Estimates, from a fitted model

# ML-estimated formation enthalpy [eV atom⁻¹]
Zn3EuI8: -1.02
Mn0.658Ni0.282Ge0.82Bi2.02Te5 (P-3m1, no. 164): -0.24
TiGa2: -0.44
Mn5Sn3: -0.11
Zr3Sb2: -0.86
CoI3: -0.26
Rh3Ce5: -0.66
Al3La2Sc2N7: -1.72
AsH5: 0.14
S3N: 0.27
LiTmO2 (Fm-3m): -3.27
K3BH6: -0.36
EuIO3: -2.00
Ga5As3Se3: -0.60
LaAu11: -0.21
GeGa6Se10: -0.72